# Output of a DFT surrogate for materials that may not exist (not first-principles results)

Sr(111) on Nb2C(01−11) was studied in ML-r2SCAN+rVV10 (remark: this method failed a lab check), where its work of separation W_sep equals 1.70 J/m². a film of ZnSe(110) on HfS2(0001) was studied in ML-r2SCAN+rVV10 (remark: this method failed a lab check), where its work of separation W_sep equals 0.22 J/m². B2 Fe3 Ge2 Mg4 Sn1 (space group I4/mmm, No. 139) was studied in ML-r2SCAN, where its ΔE_f equals -0.09 eV atom⁻¹. Within ML-HSEsol, Br1 Ca1 Cl4 K1 (space group Pnma, No. 62) is found to have a predicted energy gap of 3.74 eV. Within ML-HSE06, MgNiZrO4 (space group P21/c) is found to have a ΔE_f of -2.70 eV atom⁻¹. A neutral Sc vacancy in YSc5In4 (space group P4/mmm) (Sc-rich) was studied in ML-r2SCAN, where its formation enthalpy equals 0.99 eV. Within an ML model of a dielectric-dependent hybrid + spin-orbit coupling, the β-Al0.75In0.25GaO3/β-Al1.5In0.5O3 heterojunction, coherently strained to (010)-oriented β-Ga2O3 (remark: this method failed a lab check) is found to have a conduction band offset E_c(β-Al1.5In0.5O3) − E_c(β-Al0.75In0.25GaO3) of 0.30 eV. the interface between a-Y0.9Er0.1O1.5 and GaN was studied in ML-r2SCAN with hybrid band edges (remark: a learned potential made the glass; this method failed a lab check; 4f levels left out), where its conduction band offset E_c(Y0.9Er0.1O1.5) − E_c(GaN) equals 1.32 eV. Within ML-r2SCAN+D3, melt-quenched amorphous Si3Sb25Te16Se56 (remark: a learned potential made the glass) is found to have a predicted E_g excluding tail states of 1.12 eV. A neutral O vacancy defect in Ca1 Nb1 O7 Si2 (space group C2, No. 5) (O-rich) was studied in ML-r2SCAN, where its formation enthalpy equals 5.60 eV. Within ML-HSE06 + spin-orbit coupling, the In0.25Ga0.75As0.1875Sb0.8125/In0.4375Ga0.5625As0.125Sb0.875 heterojunction, coherently strained to (001)-oriented GaSb (remark: this method failed a lab check) is found to have a valence band offset E_v(In0.25Ga0.75As0.1875Sb0.8125) − E_v(In0.4375Ga0.5625As0.125Sb0.875) of -0.11 eV. Within ML-r2SCAN, an amorphous SiO2/HfO2 gate stack with 3.6×10¹⁴ cations/cm² in its 50% In–50% Rb oxide dipole layer (remark: a learned potential made the glass; this method failed a lab check; the HfO2 is largely crystalline) is found to have a ΔV_T of -1.204 V. As on Si's site in SiC (space group F-43m) was studied in an ML model of the study of a defect (r2SCAN, against HSE06's band edges, with one trapped carrier's self-interaction removed) (remark: further charges may be stable), where its formation energy of the defect with the Fermi level at mid-gap, under growth conditions that favour it equals 1.03 eV. the Cd1 S1 Se1 Zn1 (201) surface (space group Pna2_1, No. 33) was studied in ML-r2SCAN+rVV10, where its ionization potential (IP) equals 6.08 eV. Within ML-HSE06 + spin-orbit coupling, the In0.125Ga0.875Sb/In0.25Al0.75Sb heterojunction, coherently strained to (001)-oriented InP (remark: this method failed a lab check) is found to have a conduction band offset E_c(In0.25Al0.75Sb) − E_c(In0.125Ga0.875Sb) of 0.03 eV. K2CuPt2O6 (potassium copper platinum oxide) (space group C2/m, No. 12) was studied in ML-r2SCAN+U, where its m_e* equals 11.0 m₀. PtSe2 monolayer in contact with Cd(10-10) was studied in ML-r2SCAN+rVV10 with HSE06 band edges (remark: this method failed a lab check), where its n-type barrier height equals 0.68 eV. The (102) surface of YGeO3 (space group P21/c) was studied in ML-RPBE, where its RPBE-calculated nitrogen adsorption energy ΔE_N* equals 1.73 eV. Within ML-r2SCAN, Ag1 Al1 Ga1 Mg2 Zn1 (space group C2/m, No. 12) is found to have a bulk modulus K of 68 GPa. Within ML-r2SCAN with HSE06's shift, melt-quenched amorphous Na9Ge4Sb87 (remark: a learned potential made the glass; this method failed a lab check) is found to have a predicted optical band gap (Tauc) of 0.33 eV. CsNaHg2F6 (space group Pmc21) was studied in ML-r2SCAN, quasi-harmonic to first order, where its mean linear thermal expansion coefficient at 300 K from r2SCAN equals 19.0 10⁻⁶/K. Within ML-r2SCAN, intermetallic Ce5Ga3 (space group Cmcm, No. 63) is found to have a shear modulus G of 22.5 GPa. Within ML-r2SCAN+rVV10 with HSE06 band edges, a MoSi2(101) contact to Tb2O2Te(103) (remark: this method failed a lab check; 4f levels left out) is found to have an n-type barrier height of 0.57 eV. Within ML-HSE06 + spin-orbit coupling, In0.5625Ga0.4375As/GaSb on InP(001) (remark: this method failed a lab check) is found to have a conduction band offset E_c(GaSb) − E_c(In0.5625Ga0.4375As) of 0.89 eV. a-HfO2 with a CaFe metal gate was studied in ML-r2SCAN (remark: a learned potential made the glass; this method failed a lab check), where its effective work function equals 3.25 eV. Within ML-HSE06, BaCa2Sc6O12 (barium calcium scandium oxide) (space group P-3, No. 147) is found to have an ε_∞ of 3.97. a PtSi/ZnTe(001) stack was studied in ML-r2SCAN, where its interfacial energy per unit area (γ_int) equals 0.83 J/m². a-Al2O3 with a TiV metal gate, with 4.5 interfacial O atoms per nm² was studied in ML-r2SCAN (remark: a learned potential made the glass; this method failed a lab check), where its effective work function equals 3.72 eV. Within ML-r2SCAN, K2TlIn3O6 (potassium thallium indium oxide) (space group C2/m, No. 12) is found to have a m_e* of 0.52 m₀. amorphous Sb52Y48 oxide was studied in ML-HSE06 (remark: a learned potential made the glass), where its predicted E_gap (incl. tail states) equals 4.09 eV. The (221) face of Mg2Co2H (magnesium cobalt hydride) (space group Cmce, No. 64) was studied in ML-PBEsol, where its WF equals 3.95 eV. Within ML-r2SCAN, the (210) face of Ti6AuSb (titanium gold antimonide) (space group Pm-3, No. 200) is found to have a WF of 3.86 eV.